A fitted model's guesses for known or invented materials:

Fm-3m ZrN(100) on I-42d SiO2(110) by ML-r²SCAN+rVV10 with HSE06 band edges (remark: this method failed a lab check) => φ_Bn 2.58 eV
IrGe4(10-11) contact on BaZrN2(001) by ML-r²SCAN+rVV10 with HSE06 band edges (remark: this method failed a lab check) => φ_Bn 0.41 eV
SrSn(001) contact on HgI2(001) by ML-r²SCAN+rVV10 with HSE06 band edges (remark: this method failed a lab check) => φ_Bn 0.01 eV
NbAs(001) contact on BAs(100) by ML-r²SCAN+rVV10 with HSE06 band edges (remark: this method failed a lab check) => φ_Bn 1.45 eV